Calculated results with some random noise added

With approximate HSE, we obtain for a C–C defect pair (C_O–C_O) in o-hafnium oxide (#29) (remark: a level of C_O–C_O may be missing) a binding energy ((C_O-C_O)²⁻ from C_O⁻ + C_O⁻, positive if bound) of 2.98 eV.